These calculated values have been blurred a little, so none is exact.

Applied to B migration by the vacancy mechanism in La2O3 (P-3m1, hexagonal, on La's site, paired with a vacancy of La, charge -3), approximate HSE06 hybrid DFT gives the migration energy for two-dimensional diffusion in the (0 0 1) plane as 1.60 eV.
For Sc replacing Al, Ga or In at the interface of In0.5Al0.5As grown on (001) In0.5Ga0.5As (0.72×10¹⁴ per cm²), the interfacial segregation energy relative to bulk In0.5Al0.5As at the approximate r2SCAN meta-GGA level of theory is -0.03 eV.
Based on approximate r2SCAN meta-GGA, the migration barrier along [0 1 0] for interstitial Cu (Cu_i) diffusion in orthorhombic YF3 (charge state +2, unpaired electrons: 1) is estimated at about 2.0 eV.
What does approximate r2SCAN meta-GGA give for the interfacial segregation energy relative to bulk In0.5Ga0.5P of Se substituting for As or P at the In0.5Ga0.5P/GaAs(001) interface (1.56×10¹⁴ per cm²)? about 0.0 eV.
System: Ga on Si's site next to N on Si's site in diamond cubic Si (Fd-3m); functional: approximate HSE06 hybrid DFT; binding energy of the complex (neutral pair from neutral constituents, energy released on pairing): 2.11 eV.
The approximate r2SCAN meta-GGA number for the Gibbs energy of GB segregation of the Au host with Cl solute at T = 400 K is about -0.72 eV.
For a system consisting of the Zr-H pair (Zr_Sc–H_i) in cubic Sc2O3 (Ia-3), the approximate HSE06 hybrid DFT binding energy of the complex (neutral pair from neutral constituents, energy released on pairing) is about 3.27 eV.
For vacancy-assisted diffusion of substitutional Mo on Co sites in hcp Co, the activation energy of diffusion at the approximate r2SCAN meta-GGA level of theory is about 2.30 eV.
With the approximate r2SCAN+rVV10 functional, the work per unit area to separate the interface into two free surfaces for the C49 ZrSi2(010)/hexagonal WC(10-10) interface works out to about 4.3 J m-2.
For the vacancy-H pair (V_O–H_i) in alpha-Al2O3 (R-3c), the approximate r2SCAN meta-GGA metastable (3+/2+) level relative to the valence band maximum is about 2.94 eV.
Next is a GaTe/ZrS3 van der Waals heterostructure (remark: this method failed a lab check: barrier for holes), where approximate r2SCAN+rVV10 with HSE06 band edges puts the valence band step from the top layer to the bottom layer at about -0.8 eV.
